Surrogate-model predictions

With ML-predicted r²SCAN+rVV10, we obtain for SnSb2Te4(0001)/Ba3As2O8(01-12) an ideal work of separation (W_sep) of 0.32 J/m².
With ML-predicted r²SCAN+rVV10, we obtain for PdCoO2(0001)/MgNb2O6(010) (remark: this method failed a lab check: work of separation) an ideal work of separation (W_sep) of 2.08 J/m².
Calculations on TaRu(101)/CaMg2Bi2(10-11) with ML-predicted r²SCAN+rVV10 (remark: this method failed a lab check: work of separation) yield an ideal work of separation (W_sep) of 1.69 J/m².
Calculations on SrMg2Sb2(0001)/CaO(100) with ML-predicted r²SCAN+rVV10 yield an ideal work of separation (W_sep) of 0.79 J/m².
Calculations on Ti2GaC(0001)/GdSb(100) with ML-predicted r²SCAN+rVV10 yield an ideal work of separation (W_sep) of 2.99 J/m².
With ML-predicted r²SCAN+rVV10, we obtain for Fm-3m ZrB12(111) on Cmcm BaPd(010) an ideal work of separation (W_sep) of 2.09 J/m².
With ML-predicted r²SCAN+rVV10, we obtain for AlNbO4(20-1)/monoclinic ZrO2(110) an ideal work of separation (W_sep) of 1.32 J/m².
Calculations on Cmcm NiB(010) on P63/mmc MoTe2(0001) with ML-predicted r²SCAN+rVV10 (remark: this method failed a lab check: work of separation) yield an ideal work of separation (W_sep) of 0.97 J/m².